Surrogate-model predictions

Crystal & Method & Remark & Result \\
\hline
cubic Pd3Sn(100)/monoclinic Ni3Sn4(001) stack & ML-r2SCAN+rVV10 & - & separation work 3.59 J/m^2 \\
Sn(100) on NbSi2(0001) (C40 structure) & ML-r2SCAN+rVV10 & this method has passed no lab check, and failed one on pairs that react & ideal work of separation (W_sep) 1.86 J/m^2 \\